{"compound": "interface of InₓGa₁₋ₓAs (x = 0.25) with GaAs₁₋ₓPₓ (x = 0.9375), (110) orientation, at the in-plane lattice constant of GaAs₀.₆₂₅P₀.₃₇₅", "method": "ML-HSE06+SOC", "remark": "this method failed a lab check", "conduction-band offset (GaAs₀.₀₆₂₅P₀.₉₃₇₅ minus In₀.₂₅Ga₀.₇₅As) [eV]": 0.4}
{"compound": "interface of InₓGa₁₋ₓP (x = 0.6875) with In₀.₄₃₇₅Al₀.₃₁₂₅Ga₀.₂₅P, (001) orientation, at the in-plane lattice constant of GaAs", "method": "ML-HSE06+SOC", "remark": "this method failed a lab check", "conduction-band offset (In₀.₄₃₇₅Al₀.₃₁₂₅Ga₀.₂₅P minus In₀.₆₈₇₅Ga₀.₃₁₂₅P) [eV]": 0.2}
{"compound": "interface of Zn₀.₁₂₅Cd₀.₈₇₅S₀.₁₂₅Se₀.₈₇₅ with In₀.₆₈₇₅Al₀.₃₁₂₅As₀.₇₅Sb₀.₂₅, (001) orientation, at the in-plane lattice constant of GaSb", "method": "ML-HSE06+SOC", "remark": "this method failed a lab check", "conduction-band offset (In₀.₆₈₇₅Al₀.₃₁₂₅As₀.₇₅Sb₀.₂₅ minus Zn₀.₁₂₅Cd₀.₈₇₅S₀.₁₂₅Se₀.₈₇₅) [eV]": 0.1}
{"compound": "interface of In₀.₅Al₀.₁₂₅Ga₀.₃₇₅Sb with MgS₀.₁₈₇₅Se₀.₃₁₂₅Te₀.₅, (001) orientation, at the in-plane lattice constant of InSb", "method": "ML-HSE06+SOC", "remark": "this method failed a lab check", "conduction-band offset (MgS₀.₁₈₇₅Se₀.₃₁₂₅Te₀.₅ minus In₀.₅Al₀.₁₂₅Ga₀.₃₇₅Sb) [eV]": 0.8}